Surrogate-model predictions

Formula; Theory; Remark; W_sep [J m-2]
orthorhombic ScGe(010) deposited on orthorhombic FeAl6(001); ML-predicted r2SCAN+rVV10; -; 1.86
bcc W(110) deposited on monoclinic ZnSiO3(110); ML-predicted r2SCAN+rVV10; this method failed a lab check: work of separation; 1.98
cubic RbBr(100) deposited on tetragonal TlInTe2(110); ML-predicted r2SCAN+rVV10; -; 0.21
Pm-3m AuZn(100) on P-31m CdAs2O6(10-12); ML-predicted r2SCAN+rVV10; this method failed a lab check: work of separation; 2.01
monoclinic TaSb2(001) deposited on cubic Nb3Al2C(110); ML-predicted r2SCAN+rVV10; -; 3.7
orthorhombic BaAg2(121) deposited on orthorhombic BaPd(111); ML-predicted r2SCAN+rVV10; -; 1.1
tetragonal CuMnAs(100) deposited on TiO2(100) (P42/mnm); ML-predicted r2SCAN+rVV10; this method failed a lab check: work of separation; 0.93
C2/m TaTe2(20-1) on P-62m Pd2Si(0001); ML-predicted r2SCAN+rVV10; -; 1.27
D03 LaMg3(110) deposited on cubic Ir(111); ML-predicted r2SCAN+rVV10; -; 3.87
rhombohedral Ti2O3(11-20) deposited on rhombohedral MgCN2(11-20); ML-predicted r2SCAN+rVV10; this method failed a lab check: work of separation; 0.89
CuPd(110)/NaF(110); ML-predicted r2SCAN+rVV10; this method failed a lab check: a work of adhesion's change between two substrates; 0.66
perovskite YScO3(100) deposited on monoclinic LaTaO4(100); ML-predicted r2SCAN+rVV10; -; 1.54
orthorhombic AlInN2(100) [wurtzite (11-20)] deposited on tetragonal Cu2HgGeS4(001); ML-predicted r2SCAN+rVV10; -; 1.28
P63/mmc Cd(10-10) on P63mc AlN(11-20); ML-predicted r2SCAN+rVV10; this method failed a lab check: work of separation; 0.95
cubic CuCl(111)A deposited on fluorite CaF2(111); ML-predicted r2SCAN+rVV10; -; 0.31
MAX-phase Ti2AlN(0001) deposited on L10 MnPt(110); ML-predicted r2SCAN+rVV10; -; 4.66